Machine-learning estimates, not calculations

According to ML-predicted r²SCAN+rVV10, bcc tungsten(111) deposited on tin sesquisulfide (001) (remark: this method failed a lab check: work of separation) has a W_sep of 2.86 J m-2. At the ML-predicted r²SCAN+rVV10 level, AgCd2GaS4(100) deposited on thorium silicate (100) shows a W_sep of 0.76 J m-2. According to ML-predicted r²SCAN+rVV10, aluminum(100) deposited on Ta5B6(111) has a W_sep of 3.19 J m-2. At the ML-predicted r²SCAN+rVV10 level, the interface between aluminum(111) and TiO2-ended barium titanate (001) (remark: this method failed a lab check: a work of adhesion's change between two substrates) shows a W_sep of 1.49 J m-2.